Estimates, from a fitted model

# ML-estimated band gap [eV]; ML-estimated Young modulus [GPa]; ML-estimated coefficient of thermal conductivity [W/(cm K)]; ML-estimated bulk modulus [GPa]; ML-estimated shear modulus [GPa]
CaInF5 7.61 71 0.0273 57 27
barium copper vanadium selenide Ba₀.₉Cu₂.₁V₂Se₈ 0.70 39 0.0074 31.2 15
C6 N6 Pb2 Se1 (No. 147) 3.84 26 0.0174 20.6 11
Bi2 Cl1 Fe1 O4 1.86 77 0.0203 68 30
gallium scandium nitride Ga₀.₃Sc₀.₇N 2.28 290 0.070 188 120
manganese beryllium telluride Mn₀.₂Be₀.₈Te 2.25 75 0.075 56 31
thallium selenide Tl₃Se₄ 1.04 21 0.00429 21.7 8
Ag1 C4 Ga1 N4 5.26 9 0.0267 21.9 3.3
dysprosium nickel indium sulfide Dy₃NiInS₇ 1.61 90 0.0123 70 33
KBr₀.₈Cl₀.₂ 7.20 20 0.0281 15.9 8
AlN0.96O0.04 6.03 320 0.69 210 130
Sr6MnO8 2.38 150 0.0249 106 62
Cu₀.₁O₁.₉Re 0.77 240 0.065 242 90
molybdenum hafnium selenide Mo₀.₁₇Hf₀.₈₃Se₂ 0.62 57 0.0307 40.4 23
Mg3Te1.96S0.04Se 3.34 38 0.0342 44.0 14
cesium gallium aluminum sulfide CsGa₀.₅Al₀.₅S₂ 4.03 26 0.0111 21.3 10
W0.6Te0.4O2 1.99 90 0.0284 61 35
rubidium cesium thulium chloride Rb₂CsTmCl₆ 6.86 22 0.0075 17.4 9
Er0.99Al0.01FeO3 2.11 230 0.0479 189 90
As₀.₈₇P₀.₁₃ 0.44 62 0.054 37.0 25
vanadium tin sulfide V₄SnS₈ 0.24 100 0.0203 77 40
BI3O9 3.90 44 0.0150 30.3 17
Na2Zn2Te2.88S0.12O9 (P63/m) 3.96 49 0.0116 37.8 19
lithium mercury iodide Li₂HgI₄ 2.81 15 0.0062 13.6 5.8
MoTe₁.₄Se₀.₆ 1.08 75 0.116 45.0 31
Na₀.₅Si₀.₁Ge₀.₉Pb₁.₇₅S₄ 2.09 40 0.0058 32.1 16
Na0.94K0.06SnAs 0.70 44 0.0178 30.8 18
ZrI4 2.38 17 0.0075 11.1 6.7
yttrium aluminum gallium sulfide Y₃Al₀.₀₂Ga₀.₉₈S₆ 2.88 80 0.0188 76 31
terbium indium sulfide Tb₃InS₆ (No. 36) 2.28 80 0.0132 76 33
Cd₀.₉₆₇Ga₀.₀₂₂Cr₁.₅In₀.₅Se₄ 1.13 64 0.0201 73 24
Ca₂CuO₂Cl₁.₉₆Br₀.₀₄ (No. 139) 2.08 90 0.0390 61 33